Q: What does ML-r2SCAN give for NbRh3 on AlN(000-1)?
A: The energy per unit interface area is 2.30 J m⁻².

Task: estimate the ML-r2SCAN result for Si(111) contacted by Nb4N5, with As segregation.
Answer: energy per unit interface area 1.22 J m⁻²

Task: estimate the ML-r2SCAN result for 3C-SiC(001) contacted by ZrGa2.
Answer: energy per unit interface area 2.14 J m⁻²

Q: What does ML-r2SCAN give for InP(110) contacted by HfOs?
A: The energy per unit interface area is 0.67 J m⁻².

Q: What does ML-r2SCAN give for GaN(0001) contacted by TiB?
A: The energy per unit interface area is -0.36 J m⁻².

Q: What does ML-r2SCAN give for ZnO(0001) contacted by PtSn4?
A: The energy per unit interface area is 0.92 J m⁻².

Task: estimate the ML-r2SCAN result for GaP(110) contacted by Be5Au.
Answer: energy per unit interface area 1.03 J m⁻²

Task: estimate the ML-r2SCAN result for ErS on AlGaN2(0001).
Answer: energy per unit interface area 0.40 J m⁻²

Task: estimate the ML-r2SCAN result for Si(111) contacted by TaCr2, with Be segregation.
Answer: energy per unit interface area 0.71 J m⁻²

Task: estimate the ML-r2SCAN result for InGaP2(001) contacted by ZrH.
Answer: energy per unit interface area -0.96 J m⁻²

Task: estimate the ML-r2SCAN result for BeTe(001) contacted by YPb3.
Answer: energy per unit interface area -0.33 J m⁻²

Task: estimate the ML-r2SCAN result for AlGaSb2(110) contacted by Sc3Si5.
Answer: energy per unit interface area 0.45 J m⁻²

Task: estimate the ML-r2SCAN result for 6H-SiC(0001) contacted by RhBi.
Answer: energy per unit interface area 0.84 J m⁻²

Q: What does ML-r2SCAN give for GaN(0001) contacted by LaSi?
A: The energy per unit interface area is 0.74 J m⁻².

Q: What does ML-r2SCAN give for AlGaAs2(110) contacted by Pt3Ga?
A: The energy per unit interface area is 0.16 J m⁻².

Q: What does ML-r2SCAN give for AlSb(110) contacted by RuO2?
A: The energy per unit interface area is -4.84 J m⁻².